A fitted model's guesses for possibly hypothetical materials:

According to ML-r²SCAN, the interface between ZrPt3 and Ga2AsP(001) has an interface energy per unit area of 0.90 J/m^2. According to ML-r²SCAN, the crystalline AuNb/a-Al2O3 interface, with 7 interfacial O atoms per nm² (remark: a learned potential made the glass) has an unrelaxed work of separation of 2.59 J/m^2. At the ML-r²SCAN+rVV10 level, ML BiOBr contacted by AuIn2(111) shows an unrelaxed work of separation W_sep of 0.28 J/m^2. At the ML model of an optimally tuned hybrid with spin-orbit coupling level, CsNiO2 in No. 64 shows a predicted energy band gap of 3.44 eV.